{"compound": "interface between Sn(100) and AlN(10−10)", "method": "ML-r2SCAN+rVV10 with HSE06 band edges", "Schottky barrier height for electrons [eV]": 2.6}
{"compound": "Pd3Sn/Si(111) metal-semiconductor junction, with N segregated at the interface", "method": "ML-r²SCAN", "energy per unit interface area [J/m2]": -0.2}
{"compound": "SrTaNbIr2", "space_group": "I-4m2", "system": "(100) surface", "method": "ML-r²SCAN", "surface energy [J/m2]": 1.8}
{"compound": "I solute in W at 650 K", "method": "ML-r²SCAN", "grain-boundary segregation free energy ΔG_seg [eV]": -2.4}